Surrogate-model predictions

estimated HSE06 run on low quartz (SiO2), one As atom in place of a host Si atom adjacent to the Na interstitial (remark: shallow levels aren't counted) finished: location of ε(+1/0) above the valence band edge = 3 eV
ML-HSE06 run on c-Si, interstitial Cu next to interstitial Si finished: complex binding energy for total charge +2 = 0.35 eV
ML-HSE06 run on baddeleyite-type HfO2, F_i interstitial beside selenium replacing an oxygen atom finished: charge-conserving binding energy for Se_O(0) + F_i(-1) → Se_O–F_i(-1) = 0.52 eV
surrogate HSE06 run on 4H-SiC (space group P63mc), first-neighbour pair formed by one Be atom in place of a host Si atom and substitutional N on the Si site (remark: shallow levels aren't counted) finished: thermodynamic 0/-1 level above the valence band = 0.69 eV